Machine-learning estimates, not calculations

Calculations on the Al_Si substitutional defect as a nearest neighbour of Y occupying one Si site in 4H-SiC (P63mc) with ML-estimated HSE06 yield a binding energy for Al_Si(0) + Y_Si(+1) → Al_Si–Y_Si(+1) of 0.41 eV. Calculations on an extra C atom between lattice sites and one Fe atom in an interstitial position side by side in diamond with surrogate HSE06 (remark: shallow levels aren't counted) yield a thermodynamic +2/+1 level above the valence band of 0.21 eV.